Predictions of a model fitted to DFT for possibly hypothetical materials (not simulated directly)

Mo(110)/BaO-ended cubic perovskite-structured BaZrO3(001) interface / ML-r²SCAN+rVV10 with HSE06 band edges / electron barrier height 1.01 eV
BiCd3GaO6 (R3m), Cd_Ga defect / ML-r²SCAN with HSE06 band edges (remark: further charges may be stable) / trap level Et − Ev (+/0) 0.16 eV
amorphous As12Ge23W56Se9 / ML-r²SCAN+rVV10 (remark: a learned potential made the glass) / formation energy relative to the pure elements 0.24 eV per atom
Pb2RhTaO6 (Fm-3m), (211) slab / ML-r2SCAN / surface energy γ 1.20 J/m2
PtO(SO4) (C2/c) / ML-r2SCAN / K0 75 GPa
Nb3Zn/a-ZrO2 / ML-r2SCAN (remark: a learned potential made the glass; this method failed a lab check) / metal gate effective work function 3.94 eV
C14H20O4 (P-1) / ML-HSE06 / static dielectric constant κ 3.62
Rb2ThAt6 (Fm-3m) / ML-r²SCAN+rVV10 / effective mass of electrons 3.5 m₀